Machine-learning estimates, not calculations

ML-estimated r2SCAN+rVV10 gives a film of TiAl(110) [P4/mmm] on Cu(111) [Fm$\bar{3}$m] a W$_{sep}$ of 3.21 J/m². ML-estimated r2SCAN+rVV10 gives a film of YPt$_{3}$(100) [Pm$\bar{3}$m] on Ag$_{2}$SiS$_{3}$(001) [P2$_{1}$/c] (remark: this method failed a lab check: work of separation) a W$_{sep}$ of 1.61 J/m². ML-estimated r2SCAN+rVV10 gives a film of Sr$_{2}$GeSe$_{4}$(100) [Ama2] on LiC(011) [Immm] a W$_{sep}$ of 0.41 J/m². ML-estimated r2SCAN+rVV10 predicts that a film of Gd$_{2}$BiO$_{2}$(101) [I4/mmm] on Te(10$\bar{1}$0) [P3$_{1}$21] (remark: this method failed a lab check: work of separation) has a W$_{sep}$ of 0.94 J/m². ML-estimated r2SCAN+rVV10 predicts that the IrO$_{2}$(110) (rutile structure)–Cd(0001) interface (remark: this method has passed no lab check, and failed one on pairs that react) has a W$_{sep}$ of 1.8 J/m². ML-estimated r2SCAN+rVV10 predicts that a film of PtTe(0001) [R$\bar{3}$m] on YZn(110) [Pm$\bar{3}$m] has a W$_{sep}$ of 1.91 J/m². ML-estimated r2SCAN+rVV10 gives a film of Ca$_{2}$SnO$_{4}$(010) [Pbam] on Ba$_{2}$ZnN$_{2}$(110) [I4/mmm] a W$_{sep}$ of 1.48 J/m². ML-estimated r2SCAN+rVV10 predicts that a film of Cu$_{3}$AsS$_{4}$(010) [Pmn2$_{1}$] on V$_{2}$O$_{5}$(001) [P2$_{1}$/m] has a W$_{sep}$ of 0.57 J/m². ML-estimated r2SCAN+rVV10 gives a film of Ta(110) [Im$\bar{3}$m] on CaMg$_{2}$Sb$_{2}$(0001) [P$\bar{3}$m1] (remark: this method failed a lab check: work of separation) a W$_{sep}$ of 1.62 J/m². ML-estimated r2SCAN+rVV10 predicts that a film of Co(111) [Fm$\bar{3}$m] on RuGa$_{2}$(111) [Fddd] (remark: this method failed a lab check: work of separation) has a W$_{sep}$ of 2.81 J/m². ML-estimated r2SCAN+rVV10 gives Fd-3m MgCu2(100) on P4/mmm CoPt(100) a W$_{sep}$ of 3.49 J/m². ML-estimated r2SCAN+rVV10 gives a film of Cu$_{3}$Al(021) [Pmmn] on LuS(100) [Fm$\bar{3}$m] a W$_{sep}$ of 1.84 J/m². ML-estimated r2SCAN+rVV10 predicts that a film of Cu$_{3}$TaSe$_{4}$(110) [P$\bar{4}$3m] on Rb$_{2}$HgO$_{2}$(001) [I4/mmm] has a W$_{sep}$ of 0.22 J/m². ML-estimated r2SCAN+rVV10 gives a film of YSi$_{2}$(10$\bar{1}$1) [P6/mmm] on Mg$_{2}$NF(101) [I4$_{1}$/amd] (remark: this method failed a lab check: work of separation) a W$_{sep}$ of 1.17 J/m². ML-estimated r2SCAN+rVV10 predicts that I4/mmm WSi2(110) on P-31m PbSb2O6(11-20) (remark: this method failed a lab check: work of separation) has a W$_{sep}$ of 2.43 J/m². ML-estimated r2SCAN+rVV10 gives a film of HfH$_{2}$(112) [I4/mmm] on Ag$_{2}$O(100) [Pn$\bar{3}$m] (remark: this method failed a lab check: work of separation) a W$_{sep}$ of 3.97 J/m². ML-estimated r2SCAN+rVV10 gives Pnma Cr3C(010) on R-3m Bi2Te2Se(0001) (remark: this method failed a lab check: work of separation) a W$_{sep}$ of 2.27 J/m². ML-estimated r2SCAN+rVV10 predicts that a film of LaP(100) [Fm$\bar{3}$m] on BaZrO$_{3}$(110) [Pm$\bar{3}$m] has a W$_{sep}$ of 1.25 J/m². ML-estimated r2SCAN+rVV10 predicts that C2/m MgV2O6(001) on P42/nmc ZrO2(101) has a W$_{sep}$ of 1.44 J/m². ML-estimated r2SCAN+rVV10 predicts that Fm-3m GeTe(100) on I-42d AgGaS2(101) has a W$_{sep}$ of 0.57 J/m². ML-estimated r2SCAN+rVV10 predicts that La(111) on MgTiO3(10−14) (ilmenite structure) (remark: this method failed a lab check: a work of adhesion's change between two substrates) has a W$_{sep}$ of 1.5 J/m². ML-estimated r2SCAN+rVV10 gives a film of Au(100) [Fm$\bar{3}$m] on Sr$_{3}$SnO(110) [Pm$\bar{3}$m] a W$_{sep}$ of 1.8 J/m². ML-estimated r2SCAN+rVV10 gives a film of BaPd(010) [Cmcm] on HfSe$_{2}$(0001) [P$\bar{3}$m1] (remark: this method failed a lab check: work of separation) a W$_{sep}$ of 1 J/m². ML-estimated r2SCAN+rVV10 gives a film of Zr(0001) [P6$_{3}$/mmc] on Ir(100) [Fm$\bar{3}$m] a W$_{sep}$ of 6.71 J/m². ML-estimated r2SCAN+rVV10 predicts that a film of BaPd(010) [Cmcm] on YbPd(110) [Pm$\bar{3}$m] has a W$_{sep}$ of 1.38 J/m². ML-estimated r2SCAN+rVV10 predicts that the TiSi$_{2}$(001) (C54 structure)–Tl(0001) interface (remark: this method has passed no lab check, and failed one on pairs that react) has a W$_{sep}$ of 1.25 J/m². ML-estimated r2SCAN+rVV10 predicts that the Si-terminated Ti$_{3}$SiC$_{2}$(0001) (312 MAX structure)–Au(001) interface (remark: this method has passed no lab check, and failed one on pairs that react) has a W$_{sep}$ of 2.68 J/m². ML-estimated r2SCAN+rVV10 predicts that the SnO$_{2}$(100) (rutile structure)–AgMg(110) interface (remark: this method failed a lab check: a work of adhesion's change between two substrates) has a W$_{sep}$ of 1.84 J/m². ML-estimated r2SCAN+rVV10 gives a film of SrHg(110) [Pm$\bar{3}$m] on LiPd(10$\bar{1}$0) [P$\bar{6}$m2] a W$_{sep}$ of 2.43 J/m². ML-estimated r2SCAN+rVV10 gives P63/mmc Re(0001) on P21/c La2SiO5(010) (remark: this method failed a lab check: work of separation) a W$_{sep}$ of 1 J/m². ML-estimated r2SCAN+rVV10 gives a film of NiSb(10$\bar{1}$0) [P6$_{3}$/mmc] on W(100) [Im$\bar{3}$m] a W$_{sep}$ of 3.21 J/m². ML-estimated r2SCAN+rVV10 gives the LiYF$_{4}$(112) (scheelite structure)–Hf(0001) interface (remark: this method failed a lab check: a work of adhesion's change between two substrates) a W$_{sep}$ of 0.88 J/m².